Surrogate-model predictions

P63/mmc Zr2InN(0001) on P4/nmm PbClF(001) by ML-r²SCAN+rVV10 (remark: this method failed a lab check: work of separation) -> work of separation 1.57 J/m²
P63/mmc Ti(10-10) on P63/mmc Mg(0001) by ML-r²SCAN+rVV10 -> work of separation 2.38 J/m²
TaSe3 (10-2) on top of Co2Si (100) by ML-r²SCAN+rVV10 -> work of separation 2.44 J/m²
ZrOS (110) on top of BiFeO3 (11-20) by ML-r²SCAN+rVV10 -> work of separation 1.9 J/m²